Learned estimates of DFT results for real and hypothetical materials (not simulated directly).

Within ML-DFT (r2SCAN), amorphous Si82Sr18 oxynitride with 29% N (remark: a learned potential made the glass) is found to have a formation energy E_f of -2.39 eV/atom.